Within ML-DFT (r2SCAN), Sr₈ZrTc₇O₂₄ (C2/m) (remark: without LO-TO splitting) is found to have an ω_max(Γ) of 803 cm^-1.
Sr₃CaAl₈O₁₆ (C2/c) was studied in ML-DFT (r2SCAN) (remark: without LO-TO splitting), where its ω_max(Γ) equals 948 cm^-1.
Within ML-DFT (r2SCAN), Ba2SrWO6 (C2/m) (remark: without LO-TO splitting) is found to have an ω_max(Γ) of 809 cm^-1.
Sr₇Ca₂₀I₂BrN₁₇ (P2₁) was studied in ML-r²SCANh (remark: without LO-TO splitting), where its ω_max(Γ) equals 559 cm^-1.
Within ML-DFT (r2SCAN), HoNpMn₂H₄O₁₂ (Pmm2) (remark: without LO-TO splitting) is found to have an ω_max(Γ) of 3376 cm^-1.
Ni₃MoO₆ (P1̄) was studied in ML-r²SCAN+U (remark: without LO-TO splitting), where its ω_max(Γ) equals 807 cm^-1.
Within ML-r²SCAN+U+rVV10, MnSn₂C₆F₁₂ (I4/mmm) (remark: without LO-TO splitting) is found to have an ω_max(Γ) of 1772 cm^-1.
Within ML-DFT (r2SCAN), SrMg₂O₃ (P6̄2m) (remark: without LO-TO splitting) is found to have an ω_max(Γ) of 663 cm^-1.
Within ML-DFT (r2SCAN), V₂Co₁₀Au₅ (Pmmn) (remark: without LO-TO splitting) is found to have an ω_max(Γ) of 290 cm^-1.
Within ML-DFT (r2SCAN), Li3Al(GaO3)2 (P-1) (remark: without LO-TO splitting) is found to have an ω_max(Γ) of 767 cm^-1.
Within ML-DFT (r2SCAN), Ca₆Ta₂HgO₁₂ (Cc) (remark: without LO-TO splitting) is found to have an ω_max(Γ) of 788 cm^-1.
Within ML-r²SCAN+rVV10, Ba₄LaSbSe₄ (P2₁/c) (remark: without LO-TO splitting) is found to have an ω_max(Γ) of 155 cm^-1.
Within ML-r²SCAN+rVV10, CdZn₃Te₄ (Amm2) (remark: without LO-TO splitting) is found to have an ω_max(Γ) of 188 cm^-1.
Mg₁₅Zn₈SnSe₁₆S₈ (P1) was studied in ML-r²SCANh (remark: without LO-TO splitting), where its ω_max(Γ) equals 352 cm^-1.
TiTh₆PbO₁₆ (F4̄3m) was studied in ML-DFT (r2SCAN) (remark: without LO-TO splitting), where its ω_max(Γ) equals 663 cm^-1.
RbCoMnO₄ (Cccm) was studied in ML-r²SCAN+U (remark: without LO-TO splitting), where its ω_max(Γ) equals 722 cm^-1.
Hf9Hg2As6O11 (Pc) was studied in ML-DFT (r2SCAN) (remark: without LO-TO splitting), where its ω_max(Γ) equals 675 cm^-1.
Sr3B2Se6 (C2/c) was studied in ML-DFT (r2SCAN) (remark: without LO-TO splitting), where its ω_max(Γ) equals 738 cm^-1.
Within ML-DFT (r2SCAN), Pb(BF₄)₂ (R3̄c) (remark: without LO-TO splitting) is found to have an ω_max(Γ) of 1115 cm^-1.
Cs₃NaW₂O₈ (C2/c) was studied in ML-DFT (r2SCAN) (remark: without LO-TO splitting), where its ω_max(Γ) equals 938 cm^-1.
Within ML-hybrid DFT (HSE06), MgLu₂S₄ (P2/m) (remark: without LO-TO splitting) is found to have an ω_max(Γ) of 342 cm^-1.
Within ML-DFT (r2SCAN), Hf₂TaBeCrN₆ (Cc) (remark: without LO-TO splitting) is found to have an ω_max(Γ) of 782 cm^-1.
Within ML-hybrid DFT (HSE06), KAc₂NbO₆ (C2/m) (remark: without LO-TO splitting) is found to have an ω_max(Γ) of 776 cm^-1.
MgIn₄Te₇ (P1) was studied in ML-HSEsol (remark: without LO-TO splitting), where its ω_max(Γ) equals 258 cm^-1.